Estimated by a model fitted to DFT

Al(111) deposited on W2C(101) (ζ-Fe2N structure) | surrogate r2SCAN+rVV10 (remark: this method has passed no lab check, and failed one on pairs that react) | W_sep: 3.4 J m⁻²
KCl(100) with a RbO(001) overlayer | surrogate r2SCAN+rVV10 | W_sep: 0.2 J m⁻²
R-3m B13C2(01-12) on Pm-3m NiAl(110) | surrogate r2SCAN+rVV10 | W_sep: 3.1 J m⁻²
AgInS2(101) with a Pr2O2S(0001) overlayer | surrogate r2SCAN+rVV10 | W_sep: 0.6 J m⁻²
I4/mcm Ta2B(211) on Fm-3m SrO(100) | surrogate r2SCAN+rVV10 (remark: this method failed a lab check: work of separation) | W_sep: 1.4 J m⁻²
Ni(111) deposited on W5Si3(101) (W5Si3 structure) | surrogate r2SCAN+rVV10 (remark: this method has passed no lab check, and failed one on pairs that react) | W_sep: 4.4 J m⁻²
MgF2(100) with a Rb2O(100) overlayer | surrogate r2SCAN+rVV10 | W_sep: 0.3 J m⁻²
W2C(010) with an IrGe4(0001) overlayer | surrogate r2SCAN+rVV10 | W_sep: 3.6 J m⁻²
Hf(0001) deposited on C-terminated Ti3AlC(111) (antiperovskite structure) | surrogate r2SCAN+rVV10 (remark: this method has passed no lab check, and failed one on pairs that react) | W_sep: 4.7 J m⁻²
Fm-3m ThN(100) on Fd-3m LiGa(111) | surrogate r2SCAN+rVV10 | W_sep: 1.6 J m⁻²
Ho(10-10) with an YSi(111) overlayer | surrogate r2SCAN+rVV10 | W_sep: 2.3 J m⁻²
InSe(0001) [P63/mmc] with a LiCl(100) overlayer | surrogate r2SCAN+rVV10 | W_sep: 0.2 J m⁻²
ScAlO3(100) with a cubic CdS(110) overlayer | surrogate r2SCAN+rVV10 | W_sep: 0.6 J m⁻²
Te(10-10) with a RbTbS2(10-14) overlayer | surrogate r2SCAN+rVV10 | W_sep: 0.3 J m⁻²
Fd-3m YRh2(111) on Fm-3m NaCl(100) | surrogate r2SCAN+rVV10 (remark: this method failed a lab check: work of separation) | W_sep: 0.8 J m⁻²
PdTe(10-11) with a Ta(111) overlayer | surrogate r2SCAN+rVV10 | W_sep: 3.6 J m⁻²